Estimates for ideal, clean interfaces

BaPd (111)/YCo5 (10-10) interface; ML-estimated r²SCAN+rVV10; work of separation 2.8 J/m²
Rh (111)/ScSb (100) interface; ML-estimated r²SCAN+rVV10; work of separation 2.8 J/m²
Pb (100)/Pd16S7 (110) interface; ML-estimated r²SCAN+rVV10; work of separation 2.1 J/m²
Cr2O3 (01-12)/FeP2 (010) interface; ML-estimated r²SCAN+rVV10; work of separation 1.7 J/m²
Cu3Au (111)/Hf3Al3C5 (0001) interface; ML-estimated r²SCAN+rVV10; work of separation 3.1 J/m²
P213 CoSi(110) on F-43m BeSe(110); ML-estimated r²SCAN+rVV10 (remark: this method failed a lab check: work of separation); work of separation 0.5 J/m²
Fm-3m TaN(100) on Fm-3m Al(110); ML-estimated r²SCAN+rVV10; work of separation 1.6 J/m²
Pm-3m ThRh3(100) on Fm-3m MgO(100); ML-estimated r²SCAN+rVV10 (remark: this method failed a lab check: work of separation); work of separation 1.8 J/m²
Pd (001) coating on HfSiO4 (100) (zircon structure); ML-estimated r²SCAN+rVV10 (remark: this method failed a lab check: a work of adhesion's change between two substrates); work of separation 1.1 J/m²
Al (111)/hexagonal YSi2 (10-11) interface; ML-estimated r²SCAN+rVV10; work of separation 1.5 J/m²
Cu (100)/ZnAl2S4 (100) interface; ML-estimated r²SCAN+rVV10 (remark: this method failed a lab check: work of separation); work of separation 1.4 J/m²
Fe (111)/cubic C (111) interface; ML-estimated r²SCAN+rVV10 (remark: this method failed a lab check: work of separation); work of separation 4 J/m²